Machine-learning estimates, not calculations

P42/nmc ZrO2(001) on Ia-3 Lu2O3(100) by ML-predicted r2SCAN+rVV10 → W_sep 2.19 J/m²
Pm-3m YAg(100) on Cmc21 Gd3GaO6(110) by ML-predicted r2SCAN+rVV10 (remark: this method failed a lab check: work of separation) → W_sep 2.16 J/m²
TiGa₃ (112) on top of HfB₁₂ (100) by ML-predicted r2SCAN+rVV10 → W_sep 3.25 J/m²
Fm-3m ThN(100) on Cmcm CaAg(001) by ML-predicted r2SCAN+rVV10 → W_sep 1.32 J/m²
Re(0001) on V-ended V2AlC(0001) (211 MAX structure) by ML-predicted r2SCAN+rVV10 (remark: this method has passed no lab check, and failed one on pairs that react) → W_sep 5.76 J/m²
Pm-3m Pd3Sn(111) on P63/mmc MoSe2(0001) by ML-predicted r2SCAN+rVV10 (remark: this method failed a lab check: work of separation) → W_sep 0.94 J/m²
Sn (100) on a C (110) (diamond structure) substrate by ML-predicted r2SCAN+rVV10 (remark: this method failed its lab check) → W_sep 2.33 J/m²
Pd (001) on a Li₂CO₃ (001) (zabuyelite structure) substrate by ML-predicted r2SCAN+rVV10 (remark: this method failed a lab check: a work of adhesion's change between two substrates) → W_sep 0.55 J/m²
W₂B (211) on top of LaH₂ (110) by ML-predicted r2SCAN+rVV10 → W_sep 2.03 J/m²
Fm-3m Ir(111) on Pm-3m Ca3SnO(110) by ML-predicted r2SCAN+rVV10 (remark: this method failed a lab check: work of separation) → W_sep 2.13 J/m²
Immm K2PtS2(011) on P-3m1 Ge2As2Te5(0001) by ML-predicted r2SCAN+rVV10 → W_sep 0.35 J/m²
Ir (100) on top of Sb (0001) by ML-predicted r2SCAN+rVV10 → W_sep 2.39 J/m²